Estimates from a network trained on simulations for materials that may not exist (not simulated directly)

When Fm-3m TaC(100) on P63/mmc BaAgP(10-10) is calculated with ML-r²SCAN+rVV10 with HSE06 band edges (remark: this method failed a lab check), the electron barrier is 0.49 eV.